Surrogate-model predictions

We ran ML-estimated HSE06 on the La_Ga-Cl_i pair in cubic GaSb (remark: shallow levels aren't counted) and found that its E(+1/-1) − E_VBM is 0.38 eV.
When a single F atom replacing O with Lu occupying one Hf site as its nearest neighbour in ferroelectric orthorhombic HfO2 is calculated with ML-predicted HSE06, the binding energy (Fermi level at the conduction band's bottom) is 0.22 eV.
When the Ti_Al substitutional defect in the first coordination shell of the F_i defect in α-Al2O3 is calculated with estimated HSE06, the neutral binding energy is 3.3 eV.
When a complex of substitutional S on the N sublattice and a F_i interstitial in h-BN in P63/mmc is calculated with surrogate HSE06, the binding energy evaluated at mid-gap is 1.91 eV.
We ran surrogate HSE06 on C at a site normally held by In directly beside Si on the O sublattice in bixbyite In2O3 and found that its binding energy associated with C_In(+1) + Si_O(-1) → C_In–Si_O(0) is 2.8 eV.
We ran ML-predicted HSE06 on B on the Si sublattice paired with a single N interstitial at nearest-neighbour distance in 4H-SiC in P63mc and found that its binding energy of the +2 complex is 2.97 eV.
We ran ML-HSE06 on one Cl atom in an interstitial position in the first coordination shell of the As-on-S substitution in 2H-MoS2 (remark: shallow levels aren't counted) and found that its transition level above valence band (0/-1) is 1.4 eV.
When an O atom at an interstitial site beside a Cr atom at an interstitial site in monoclinic ZrO2 is calculated with surrogate HSE06, the binding energy of the +3 complex is 0.22 eV.
When the nearest-neighbour configuration of Ag occupying one Sr site and Ga at a site normally held by O in tetragonal SrTiO3 is calculated with estimated HSE06, the binding energy (positive if they attract) (Ag_Sr(-1) + Ga_O(+3) → Ag_Sr–Ga_O(+2)) is 1.16 eV.
When Cl on O's site next to Zn on Ge's site in rutile GeO2 is calculated with estimated HSE06, the binding energy of the +1 complex is 0.91 eV.
We ran ML-r2SCAN on interstitial Ni in the +1 charge state in HfSiO4 (zircon-type) and found that its diffusion barrier is 0.45 eV.
We ran ML-predicted r2SCAN on N in interstitial configuration with charge +3 in MgO (rock-salt) and found that its hopping barrier for long-range diffusion is 1.25 eV.